Estimated by a model fitted to DFT

Within estimated r²SCAN+rVV10, cubic Rb2S (110) covered by B2 ErMg (110) (remark: this method failed a lab check: work of separation) is found to have an ideal work of separation (W_sep) of 0.88 J/m^2.
Fm-3m TaN(100) on Fm-3m SnTe(100) was studied in estimated r²SCAN+rVV10 (remark: this method failed a lab check: work of separation), where its ideal work of separation (W_sep) equals 1.61 J/m^2.
cubic CdSe (111)A covered by cubic AlSb (111)A was studied in estimated r²SCAN+rVV10, where its ideal work of separation (W_sep) equals 0.99 J/m^2.
Within estimated r²SCAN+rVV10, cubic ZnSe (110) covered by rutile RuO2 (100) (remark: this method failed a lab check: work of separation) is found to have an ideal work of separation (W_sep) of 0.65 J/m^2.
Within estimated r²SCAN+rVV10, I4/mcm CuAl2(110) on F-43m ZnTe(111)A (remark: this method failed a lab check: work of separation) is found to have an ideal work of separation (W_sep) of 1.11 J/m^2.
tetragonal TlInTe2 (110) covered by rutile IrO2 (101) was studied in estimated r²SCAN+rVV10 (remark: this method failed a lab check: work of separation), where its ideal work of separation (W_sep) equals 1.26 J/m^2.
Within estimated r²SCAN+rVV10, hexagonal MgTe (10-10) covered by cubic PrN (100) is found to have an ideal work of separation (W_sep) of 0.62 J/m^2.
Pb(001) on MoB2(10−14) (rhombohedral MoB2 structure) was studied in estimated r²SCAN+rVV10 (remark: this method has passed no lab check, and failed one on pairs that react), where its separation work equals 1.62 J/m^2.
face-centered cubic Ni (110) covered by orthorhombic Fe3Al2Si4 (010) was studied in estimated r²SCAN+rVV10, where its ideal work of separation (W_sep) equals 4.82 J/m^2.
orthorhombic BaH2 (100) covered by tetragonal BaWO4 (001) was studied in estimated r²SCAN+rVV10, where its ideal work of separation (W_sep) equals 0.78 J/m^2.
Within estimated r²SCAN+rVV10, cubic Cs2PtCl6 (110) covered by sillenite Bi12SiO20 (110) is found to have an ideal work of separation (W_sep) of 0.27 J/m^2.
Fddd TiSi2(001) on Pm-3m FeNi3(100) was studied in estimated r²SCAN+rVV10, where its ideal work of separation (W_sep) equals 5.17 J/m^2.
CuZn(110) on YF3(111) (β-YF3 structure) was studied in estimated r²SCAN+rVV10 (remark: this method failed a lab check: a work of adhesion's change between two substrates), where its separation work equals 0.46 J/m^2.
Within estimated r²SCAN+rVV10, orthorhombic Pd2B (010) covered by rhombohedral Sb (0001) is found to have an ideal work of separation (W_sep) of 1.33 J/m^2.
I-42m V3S(101) on P63/mmc Hf2S(0001) was studied in estimated r²SCAN+rVV10, where its ideal work of separation (W_sep) equals 3.82 J/m^2.
cubic LuPd (111) covered by hexagonal Tc (10-11) was studied in estimated r²SCAN+rVV10, where its ideal work of separation (W_sep) equals 3.5 J/m^2.
CsCl-type PrHg (110) covered by cubic V3Sb (110) was studied in estimated r²SCAN+rVV10, where its ideal work of separation (W_sep) equals 2.91 J/m^2.
hexagonal AgCoO2 (0001) covered by rhombohedral ZnGeO3 (0001) was studied in estimated r²SCAN+rVV10, where its ideal work of separation (W_sep) equals 1.25 J/m^2.
Cmcm TiSi2(010) on I4/mmm MoSi2(001) was studied in estimated r²SCAN+rVV10, where its ideal work of separation (W_sep) equals 3.31 J/m^2.
a film of Au (001) on ZnGa2O4 (001) was studied in estimated r²SCAN+rVV10 (remark: this method failed a lab check: a work of adhesion's change between two substrates), where its separation work equals 1.08 J/m^2.
Within estimated r²SCAN+rVV10, I41/amd MoB(001) on Pm-3m PbTiO3(110) (remark: this method failed a lab check: work of separation) is found to have an ideal work of separation (W_sep) of 1.69 J/m^2.
half-Heusler LiZnP (110) covered by cubic MgAu (111) was studied in estimated r²SCAN+rVV10 (remark: this method failed a lab check: work of separation), where its ideal work of separation (W_sep) equals 1.26 J/m^2.
P-3m1 PtSe2(0001) on I4/mcm CoSn2(100) was studied in estimated r²SCAN+rVV10, where its ideal work of separation (W_sep) equals 0.62 J/m^2.
Within estimated r²SCAN+rVV10, tetragonal Mo2B (211) covered by α-Al (100) is found to have an ideal work of separation (W_sep) of 3.87 J/m^2.
Within estimated r²SCAN+rVV10, Sc(0001) on NaF(110) (rock salt structure) (remark: this method failed a lab check: a work of adhesion's change between two substrates) is found to have a separation work of 0.99 J/m^2.
Within estimated r²SCAN+rVV10, Pnnm CuSe2(101) on Fm-3m NbC(100) is found to have an ideal work of separation (W_sep) of 1.08 J/m^2.
Within estimated r²SCAN+rVV10, C2/c Li3TaO4(001) on Fd-3m MgAl2O4(100) is found to have an ideal work of separation (W_sep) of 1.6 J/m^2.
P63/mmc Hf(0001) on Fd-3m Ge(100) was studied in estimated r²SCAN+rVV10 (remark: this method failed a lab check: work of separation), where its ideal work of separation (W_sep) equals 3.02 J/m^2.
Within estimated r²SCAN+rVV10, enargite-type Cu3PSe4 (110) covered by hexagonal Hf (10-10) (remark: this method failed a lab check: work of separation) is found to have an ideal work of separation (W_sep) of 3.37 J/m^2.
Within estimated r²SCAN+rVV10, monoclinic ScTaO4 (110) covered by face-centered cubic Ag (100) (remark: this method failed a lab check: work of separation) is found to have an ideal work of separation (W_sep) of 0.68 J/m^2.
Within estimated r²SCAN+rVV10, rhombohedral KDyS2 (10-14) covered by cubic GaAs (110) is found to have an ideal work of separation (W_sep) of 0.53 J/m^2.
chalcopyrite AgGaTe2 (110) covered by orthorhombic BaSiO3 (001) was studied in estimated r²SCAN+rVV10, where its ideal work of separation (W_sep) equals 0.42 J/m^2.